These calculated values have been blurred a little, so none is exact.

This section concerns N migration by the vacancy mechanism in SiO2 (P3221, α-quartz, on O's site, paired with a vacancy of O, charge +1) (remark: r2SCAN's barrier changed by -0.33 eV from the smaller supercell to the larger, so it may not be converged in the cell's size; In r2SCAN a form with the empty site further from the guest, or the host further rearranged, lies up to 1.1 eV below the lowest compact form; The r2SCAN search in 72 sites also met a path whose top is at only about 3.4 eV), whose top of the highest hop in which the guest moves in approximate HSE06 is about 4.3 eV.
With approximate r2SCAN, the migration barrier (along [0 1 0]) for diffusion of interstitial Sb in ordered crystalline InGaZnO4 (P2/m, monoclinic, +5 charge state) (remark: In r2SCAN a form with the displaced host atom further from the guest, or the host further rearranged, lies up to 0.8 eV below the lowest compact form; The lowest form's or the saddle's largest moves, in the smaller cell and then in HSE06, add up to over 0.8 Å, so HSE06's value is less sure) is about 2.37 eV.
Approximate HSE06 puts the binding energy (positive if they attract) (between neutral defects) for a Ba–Cu defect pair (Ba_Hf–Cu_i) in monoclinic HfO2 (remark: the host may rearrange around Ba_Hf(0)) at about 5.28 eV.
Within approximate r2SCAN, the transition level above valence band (+2/+1) for a Ca–Cl defect pair (CaZr–ClO) in monoclinic ZrO2 (P21/c, monoclinic) (remark: the host may rearrange around Ca_Zr–Cl_O(+2); a lower state of Ca_Zr–Cl_O(+2) may be missing; the host may rearrange around Ca_Zr–Cl_O(+1)) comes to -0.84 eV.
The work of separation for the YGa2(0001)/ferroelectric orthorhombic ZrO2(100) interface (remark: this method failed a lab check: work of separation), according to approximate r2SCAN+rVV10, is about 2.1 J/m².
Next is a Lu–vacancy defect pair (LuHf–VO) in baddeleyite-type HfO2, where approximate r2SCAN puts the lowest energy found relative to the nearest pair (charge +1, 4.77 Å apart) at about 0.5 eV.
The value we adopt for the approximate r2SCAN segregation energy (from the interior of Al0.5Ga0.5As) of Bi_As at the Al0.5Ga0.5As/GaAs(001) interface (1.56×10¹⁴ per cm²) is about -0.23 eV.
When Cl on O's site next to Ta on Zr's site in monoclinic ZrO2 (P21/c) is treated with approximate r2SCAN, the binding energy (positive if they attract) (Cl_O(+1) + Ta_Zr(+1) → Cl_O–Ta_Zr(+2)) is about -0.6 eV.
Here the transition level above valence band (+1/0) for an Y–N defect pair (Y_Al–N_i) in 2H-AlN is given by approximate HSE06 as about 1.86 eV.
The approximate HSE06 functional places the binding energy (positive if they attract) (between neutral defects) for a vacancy–H defect pair (V_Hf–H_i) in zircon-type HfSiO4 at about 6.11 eV.
If approximate r2SCAN is used for an O–H defect pair (O_N–H_i) in hexagonal BN, the resulting transition level above valence band (+1/0) is about 0.3 eV.
This section concerns migration of the P_Si–V_Si pair in fluorite-type CoSi2 (Fm-3m, cubic), whose top of the highest hop in which the guest moves in approximate r2SCAN is about 2.32 eV.
According to approximate r2SCAN+rVV10, the work of separation for the Cu2CdSiTe4(110)/LaYO3(100) interface equals about 0.8 J/m².
Method: approximate r2SCAN+rVV10 with HSE06 band edges; property: valence offset (film less substrate); structure: the Ba3W2O9(11-23)/Na2PtO2(001) interface; value: about -2.9 eV.
Estimated binding energy (positive if they attract) (between neutral defects) for an In–Y defect pair (InHf–YHf) in monoclinic HfO2 (P21/c, monoclinic) (remark: the host may rearrange around In_Hf–Y_Hf(0)) (approximate HSE06): 1.2 eV.
Checked the approximate r2SCAN+rVV10 with HSE06 band edges electron barrier from the lower sheet into the upper for a WTeS/HgI2 van der Waals heterostructure and got about -0.37 eV.
The segregation energy per defect that approximate r2SCAN assigns to a Σ7 (123) CSL boundary in tungsten with solute H in interstitial void 1 is -1.05 eV.
